Output of a DFT surrogate for materials that may not exist (not simulated directly)

ML-r2SCAN+rVV10 predicts that non-crystalline Ge₂₈As₂₇Se₄₅ (remark: a learned potential made the glass) has an energy of formation ΔEf of -0.08 eV per atom.

ML-r2SCAN+rVV10 gives amorphous Ge18Sb19Te63 (remark: a learned potential made the glass) an energy of formation ΔEf of 0.03 eV per atom.

ML-r2SCAN+rVV10 predicts that non-crystalline Ga₂₀Sb₃₈Se₄₂ (remark: a learned potential made the glass) has an energy of formation ΔEf of -0.27 eV per atom.

ML-r2SCAN+rVV10 gives non-crystalline Al₈₂N₁₂H₆ (2.418 g/cm3) (remark: a learned potential made the glass) an energy of formation ΔEf of -0.11 eV per atom.

ML-r2SCAN+rVV10 predicts that amorphous Ga48Si45Al7 oxide (remark: a learned potential made the glass) has an energy of formation ΔEf of -2.50 eV per atom.

ML-r2SCAN+rVV10 predicts that non-crystalline 35GeO₂·30WO₃·20SnO₂·15ZnO (remark: a learned potential made the glass) has an energy of formation ΔEf of -1.88 eV per atom.

ML-r2SCAN+rVV10 gives amorphous Ti65W18In17 oxide (remark: a learned potential made the glass) an energy of formation ΔEf of -2.86 eV per atom.

ML-r2SCAN+rVV10 predicts that non-crystalline Zr₀.₆Hf₀.₄O₁.₃₈₁N₀.₄₁₃ (remark: a learned potential made the glass) has an energy of formation ΔEf of -3.19 eV per atom.